ML-r2SCAN+rVV10 with HSE06 band edges gives Te on Li's site in Li2CdSnTe4 [I-42m] (remark: further charges may be stable) a charge-state transition level (+1/0) referenced to the VBM of 0.9 eV. ML-r2SCAN+rVV10 predicts that a Ba3As14(010) [P21/c]/Ta2Te3(20-1) [C2/m] stack (remark: this method failed a lab check) has an interfacial work of separation of 0.2 J/m2. ML-r2SCAN+rVV10 gives a PtSn2(110) [Fm-3m]/Na2S(110) [Fm-3m] stack, fit 3 (remark: this method failed a lab check) an interfacial work of separation of 0.6 J/m2. ML-DFT-HSE06 gives GaGeSe [#156] an optical permittivity ε_opt of 9. ML-DFT-r2SCAN predicts that RbMgGaF6 [P-1] has an effective mass of holes of 18 m0. ML-DFT-HSE06 gives ordered Fr2K0.25Na0.75Sb [#1] a predicted band gap of 0.8 eV. ML-DFT-r2SCAN predicts that ScTa6Sn6 [#191] has an ω_p of 2.5 eV. ML-r2SCAN with HSE06 band edges predicts that the YPd3/InAlAs2(110) interface (remark: this method failed a lab check) has a barrier height Φ_Bn of 0.6 eV.